Formula; Space group; System; Theory; Remark; Result
BiCs₂O₃F₃; I4₁/a, No. 88; -; ML-r2SCAN; -; ion-clamped dielectric constant (r²SCAN) 2.56
melt-quenched amorphous Si–Sc–O–N (30.6 at.% Si, 8.1 at.% Sc, 36.7 at.% O and 24.5 at.% N); -; -; an ML model of a learned potential; -; volumetric mass density 2.86 g/cm^3
LaWN₃ (lanthanum tungsten nitride); P2₁/m, No. 11; -; ML-r2SCAN; -; conduction-band effective mass 0.72 mₑ
Al₄C₂SeS; I-4, No. 82; substitutional Be on the Al site (Be_Al); ML-HSE06; further charges may be stable; transition level ε(0/1−) measured from the VBM 0.75 eV
Pt (111)–GeSe monolayer interface; -; -; ML-r2SCAN+rVV10 with HSE06 band edges; this method failed a lab check; barrier height Φ_Bn 1.04 eV
O-terminated diamond (110) with a PtBi₂ overlayer; -; -; ML-r2SCAN with HSE06 band edges; this method failed a lab check; barrier height Φ_Bn 3.47 eV
La₂ScZrSb₂; C222₁, No. 20; -; ML-r2SCAN+rVV10; -; E_form -0.96 eV per atom
Ge₃Te₂Se₆; Cccm, No. 66; -; ML-r2SCAN+rVV10; -; E_form -0.15 eV per atom
Ti₇Sn₄; C2/m, No. 12; neutral Ti vacancy (V_Ti), Ti-rich; ML-r2SCAN+rVV10; -; formation energy E_f 1.28 eV
Lu₁₀V₅As₂P₃O₄₀; I-4m2, No. 119; -; ML-r2SCAN; -; predicted electronic band gap 2.54 eV
P4/mmm TaRu(101) on P42/mnm MgSb2O6(100); -; -; ML-r2SCAN+rVV10; this method failed a lab check; W_sep 4.11 J/m^2
melt-quenched amorphous Si–Al–O–N (21.4 at.% Si, 18.3 at.% Al, 40.4 at.% O and 19.9 at.% N); -; -; an ML model of a learned potential; -; volumetric mass density 2.77 g/cm^3